# Neural-network predictions (not first-principles results)

Formula  Symmetry  Method  Highest polar longitudinal frequency [cm-1]
BaCa2V2O8  R-3  ML-DFT (r2SCAN)  927
K6MgBe3Se7  P21/c  ML-r2SCAN+rVV10 and r2SCAN  619
Bi4Ti3O12 (bismuth titanate)  P-1  ML-r2SCAN and HSE06  825
Ba2CdBiAs  Cmc2_1  ML-r2SCAN and r2SCAN+rVV10  175
Eu2MgSi2O7  P-42_1m  ML-PBEsol+U  1069
PbNi2(SeO3)4  P2/m  ML-DFT (r2SCAN)  866
BaCa2MgSi2O8  P-3m1  ML-DFT (r2SCAN)  1070
Sr8Li11In2B6N17  Im-3m  ML-DFT (r2SCAN)  1643